crystal  space group  system  method  remark  result
Ge2 O4 Se1  I4/m, no. 87  Ge_Se + Se_Ge antisite pair, charge: 0  ML-r2SCAN+rVV10  -  formation energy of a pair of neighbouring anti-site defects 3.93 eV
amorphous Si97La3 oxynitride with 6% N  -  -  an ML model of a learned potential  -  dens. 2.39 g/cm^3
Ge3 Si3 Sr2 Zn2  I4mm, no. 107  -  ML-r2SCAN+rVV10  -  K_0 68 GPa
Pb2SnO6 (lead tin oxide)  Pbcn, no. 60  -  ML-HSE06, on the structure from r2SCAN  -  high-frequency dielectric constant (HSE06) 5.36
BiCu3Mg2O6  R-3c  (10-11) surface  ML-DFT-r2SCAN  -  valence band maximum below the vacuum level 4.26 eV
silver indium ditelluride  I-42d, no. 122  Co-on-In substitution, Δμ at the growth limit of lowest defect ΔH_f  ML-r2SCAN+rVV10 with HSE06 band edges  further charges may be stable  formation energy with the Fermi level at midgap 0.60 eV
CaZn(SO4)2  R-3  -  ML-DFT-r2SCAN  -  rigidity modulus 38.4 GPa
film of Li(110) on α-cristobalite-structured SiO2(111)  -  -  ML-r2SCAN+rVV10  this method failed a lab check  work of separation 1.43 J/m²
GaAs0.9375Sb0.0625/Si0.5625Ge0.4375 on GaAs(110)  -  -  ML-HSE06 with spin–orbit coupling  this method failed a lab check  conduction band lineup (Si0.5625Ge0.4375 measured from GaAs0.9375Sb0.0625) -0.13 eV
amorphous As59Sc23Al9Ti9 oxynitride with 31% N  -  -  ML-DFT-r2SCAN  a learned potential made the glass  E_form -1.95 eV/atom
film of Cu(111) on SnO2(101)  -  -  ML-r2SCAN+rVV10 with HSE06 band edges  -  electron injection barrier -0.03 eV
Si25.5Mg7.3Al3.6O63.6 glass  -  -  an ML model of a learned potential  -  dens. 2.36 g/cm^3
glassy calcium-magnesium-lanthanum (66 at.% Ca, 31 at.% Mg and 3 at.% La)  -  -  ML-DFT-r2SCAN  a learned potential made the glass  dens. 2.05 g/cm^3
amorphous Al52Si48 oxynitride with 37% N  -  -  an ML model of a learned potential  -  dens. 2.82 g/cm^3
Co1 Cu1 K4 Se8 V2(11-22) surface  P3, no. 143  -  ML-DFT-r2SCAN  -  valence band maximum below the vacuum level 4.20 eV
Im-3 IrP3(100) on P3121 Te(10-10)  -  -  ML-r2SCAN+rVV10 with HSE06 band edges  -  valence band lineup (IrP3 measured from Te) 0.33 eV
Zn(0001)/single-layer ZrNCl  -  -  ML-r2SCAN+rVV10  -  work of adhesion W_adh for rigid separation 0.31 J/m²
C5H5Br2N3  Pbcn, no. 60  -  ML-DFT-r2SCAN  -  m_h 3.7 m_e
C7H16N6O3  P-1, no. 2  O vacancy  ML-r2SCAN with HSE06 band edges  further charges may be stable  acceptor level (-/0) above E_v 4.30 eV
Ta2Se/single-layer Bi2Se3  -  -  ML-r2SCAN+rVV10 with HSE06 band edges  this method failed a lab check  electron injection barrier -0.78 eV
interface of GaAs with In0.125Ga0.875As0.3125P0.6875, (001) orientation, at the in-plane lattice constant of GaAs  -  -  ML-HSE06 with spin–orbit coupling  this method failed a lab check  valence band lineup (GaAs measured from In0.125Ga0.875As0.3125P0.6875) 0.22 eV
interface of β-Ga1.5Al0.5O3 with β-Ga0.75Al1.25O3, (001) orientation, at the in-plane lattice constant of β-AlIn0.5Ga0.5O3  -  -  an ML model of a dielectric-dependent hybrid with spin–orbit coupling  this method failed a lab check  valence band lineup (β-Al0.5Ga1.5O3 measured from β-Al1.25Ga0.75O3) 0.23 eV
W(111)/single-layer GaSe  -  -  ML-r2SCAN+rVV10 with HSE06 band edges  this method failed a lab check  electron injection barrier 1.56 eV
Pd2CrAu  R3m  -  ML-DFT-r2SCAN  -  estimated band gap E_g 0.00 eV